Values estimated by a neural network for possibly hypothetical materials (not simulated directly):

Sc2MnNb6InC2 in P4/mmm / ML-PBEsol / ρ(300 K) 87 μΩ cm